Approximate values: calculated results with some random noise added.

If you need the n-type Schottky barrier height for TiRh3/4H-SiC(0001) (remark: this method failed its lab check), approximate r2SCAN with HSE06 band edges gives 1.6 eV.
We consider hafnium carbide/c-BN(001) (remark: this method failed its lab check), for which the approximate r2SCAN with HSE06 band edges n-type Schottky barrier height is about 3.26 eV.
Method: approximate r2SCAN with HSE06 band edges; property: n-type Schottky barrier height; structure: zirconium carbide/InAlAs2(110) (remark: this method failed a lab check: a barrier's change between two contacts on one III–V crystal; this method failed a lab check: a barrier's change between two nitrides or other such compounds on Si or Ge); value: about 0.3 eV.
According to approximate r2SCAN+rVV10 with HSE06 band edges, the n-type Schottky barrier height for a CrB-type nickel monoboride (010) contact on cubic barium zirconate (100) (remark: this method failed a lab check: a barrier's change between two metals on one substrate) equals 1.3 eV.
With approximate r2SCAN+rVV10 with HSE06 band edges, the n-type Schottky barrier height for the copper(111)/lithium niobate (11−20) interface is about 0.2 eV.
At the approximate r2SCAN+rVV10 with HSE06 band edges level, the n-type Schottky barrier height for a tetragonal titanium diantimonide (101) contact on cubic indium antimonide (110) (remark: this method failed a lab check: a barrier's change between two metals on one substrate) is 0.52 eV.
Question: For the rhenium(0001)/baddeleyite-type hafnium oxide (111) interface, what is the n-type Schottky barrier height in approximate r2SCAN+rVV10 with HSE06 band edges? Answer: 1.91 eV.
The n-type Schottky barrier height that approximate r2SCAN+rVV10 with HSE06 band edges assigns to a tetragonal Hf3Te2(001) contact on tetragonal silver hexafluorotantalate (001) (remark: this method failed a lab check: a barrier's change between two metals on one substrate) is 1.7 eV.
Density functional theory with approximate r2SCAN with HSE06 band edges puts the n-type Schottky barrier height for rhenium trioxide/SiGe(110) (remark: this method failed its lab check) at about 0.91 eV.
For a system consisting of Pm-3m TiIr3(111) on R-3c AlF3(0001) (remark: this method failed a lab check: a barrier's change between two metals on one substrate), the approximate r2SCAN+rVV10 with HSE06 band edges n-type Schottky barrier height is about 3.64 eV.
The approximate r2SCAN with hybrid band edges number for the CBO (insulator − the semiconductor) of gallium nitride covered by a-Be0.7Mg0.3O (remark: a learned potential made the glass; this method failed a lab check: barrier for electrons) is about 2.45 eV.
The table lists the approximate r2SCAN+rVV10 with HSE06 band edges n-type Schottky barrier height for 1L tin selenide in contact with palladium(110) (remark: the sheet didn't stay whole; this method failed a lab check: a barrier's change between two contacts, against spectra) as 1.42 eV.
Note on tin/zinc oxide (0001) (remark: this method failed its lab check): n-type Schottky barrier height with approximate r2SCAN with HSE06 band edges is 0.62 eV.
For ScNi/O-terminated diamond(110) (remark: this method failed its lab check), the n-type Schottky barrier height at the approximate r2SCAN with HSE06 band edges level of theory is about 4.4 eV.
The predicted CBO (insulator − the semiconductor) for gallium nitride covered by a-Hf0.6In0.4O1.8 (remark: a learned potential made the glass; this method failed a lab check: barrier for electrons), using approximate r2SCAN with hybrid band edges, is 0.0 eV.
